According to ML-r2SCAN+rVV10, glassy Hf0.58La0.25Ca0.17O1.705 (remark: a learned potential made the glass) has a per-atom formation energy of -3.70 eV atom⁻¹.
According to ML-DFT (r2SCAN), largely disordered PbPd deposited on amorphous Al2O3 (remark: a learned potential made the glass) has an ideal work of separation with unrelaxed surfaces of 0.35 J/m^2.
According to ML-r2SCAN+rVV10, the interface between RuAl(110) and V-terminated V3Si(111) (A15 structure) (remark: this method failed a lab check) has an ideal work of separation of 4.29 J/m^2.
According to ML-r2SCAN+rVV10, La11SnRhSe7S2 (C2) has a predicted energy band gap of 0.00 eV.
At the ML-DFT (r2SCAN) level, WTc4Hf3 (I4/mcm) shows a bulk modulus of 230 GPa.
According to ML-r2SCAN+rVV10, glassy Al0.94Si0.06OxNy (N/(N+O) = 0.74) (remark: a learned potential made the glass) has a Young's modulus of elasticity of 223 GPa.
At the ML-HSE06 + spin-orbit coupling level, AlAs/In0.125Ga0.875As0.6875Sb0.3125 on GaAs(001) (remark: this method failed a lab check) shows a barrier height for electrons going from AlAs to In0.125Ga0.875As0.6875Sb0.3125 of -0.11 eV.
At the ML-r2SCAN+rVV10 with HSE06 band edges level, tetragonal IrO2(100)/monoclinic Cu2GeS3(010) (remark: this method failed a lab check) shows a ΦBn of 0.54 eV.